Machine-learning estimates, not calculations

crystal, space group, system, functional, remark, result
α-quartz SiO2, P3221, Ge on Si's site next to Re on Si's site, estimated HSE06, shallow levels aren't counted, ε(-1/-2) − E_V 7.68 eV
wurtzite ZnO, -, Al_Zn-Ta_Zn complex, estimated HSE06, shallow levels aren't counted, transition level above valence band (+4/+3) 1.39 eV
B3 AlAs, -, nearest-neighbour configuration of K substituting for Al and one Lu atom in place of a host Al atom, ML-predicted HSE06, shallow levels aren't counted, transition level above valence band (0/-1) 0.86 eV
theta-Al2O3, C2/m, C_O-Cl_O pair, estimated HSE06, shallow levels aren't counted, transition level above valence band (+4/+3) 1.12 eV
C, Fd-3m, first-neighbour pair formed by the B_C substitutional defect and O at an interstitial site, ML-HSE06, shallow levels aren't counted, thermodynamic charge transition level (-1/-3) from the valence band 5.12 eV
zinc-blende SiGe, -, "V_Si-Ge_i pair, an ordered alloy", ML-estimated HSE06, shallow levels aren't counted, transition level for -1/-2 relative to the VBM 0.97 eV
4H-SiC, P63mc, "Ga on C's site next to interstitial vanadium (V, which isn't a vacancy)", ML-estimated HSE06, shallow levels aren't counted, trap level Et − Ev (2+/+) 1.21 eV
hexagonal La2O3, P-3m1, first-neighbour pair formed by the Si-on-La substitution and Si on the O sublattice, estimated HSE06, shallow levels aren't counted, +5/+3 charge-state transition energy above the VBM 2.63 eV
wurtzite AlN, P63mc, Cl_i defect in the first coordination shell of C on the N sublattice, ML-predicted HSE06, shallow levels aren't counted, +1/0 level relative to the VBM 1.18 eV
diamond cubic Si, Fd-3m, Ge on Si's site next to interstitial Mn, surrogate HSE06, shallow levels aren't counted, +2/+1 ionization level above the VBM 0.34 eV
monoclinic HfO2, P21/c, Ag_Hf-K_Hf pair, ML-predicted HSE06, shallow levels aren't counted, transition level above valence band (-5/-6) 2.92 eV
zinc-blende GaAs, F-43m, C_Ga substitution next to copper replacing a gallium atom, ML-predicted HSE06, shallow levels aren't counted, transition level for 0/-1 relative to the VBM 0.29 eV
rutile SnO2, -, Li on Sn's site next to Te on O's site, estimated HSE06, shallow levels aren't counted, E(-2/-3) − E_VBM 2.81 eV
anatase TiO2, -, first-neighbour pair formed by the Al_Ti substitutional defect and La occupying one Ti site, ML-estimated HSE06, shallow levels aren't counted, "+1/0 level, VBM-referenced 0.79 eV"
cubic BN, -, complex of S on the N sublattice and one Ni atom in an interstitial position at nearest-neighbour separation, ML-HSE06, shallow levels aren't counted, ε(0/-1) above the valence band maximum 4.71 eV
bulk 2H-WSe2, -, substitutional Sn on the W site adjacent to B on the W sublattice, surrogate HSE06, shallow levels aren't counted, -2/-3 thermodynamic level (from VBM) 1.04 eV